Surrogate-model predictions

According to ML-estimated r2SCAN+rVV10, the trigonal BaMg2As2(0001)/rhombohedral BaTiO3(11-20) interface has a work of interfacial separation of 0.97 J/m2.
At the ML-estimated r2SCAN+rVV10 level, the L12 ThRh3(100)/rhombohedral NiS(10-11) interface shows a work of interfacial separation of 3.57 J/m2.
At the ML-estimated r2SCAN+rVV10 level, the tetragonal Mo5Si3(110)/TiO2(101) [P4_2/mnm] interface (remark: this method failed a lab check: work of separation) shows a work of interfacial separation of 1.93 J/m2.
According to ML-estimated r2SCAN+rVV10, P63/mcm Sc5Ge3(10-10) on R-3m Ba2NF(10-14) (remark: this method failed a lab check: work of separation) has a work of interfacial separation of 1.55 J/m2.
According to ML-estimated r2SCAN+rVV10, the orthorhombic SrNbO3(010)/orthorhombic HfSi2(010) interface has a work of interfacial separation of 2.59 J/m2.
According to ML-estimated r2SCAN+rVV10, the orthorhombic ZrPtGe(100)/cubic NiAl(110) interface has a work of interfacial separation of 3.25 J/m2.
At the ML-estimated r2SCAN+rVV10 level, the orthorhombic Zr3AlN(010)/orthorhombic W2C(101) interface shows a work of interfacial separation of 4.93 J/m2.
According to ML-estimated r2SCAN+rVV10, Tl(0001) on Ta2C(0001) (anti-CdI2 structure) (remark: this method has passed no lab check, and failed one on pairs that react) has a work of separation (WoS) of 2.28 J/m2.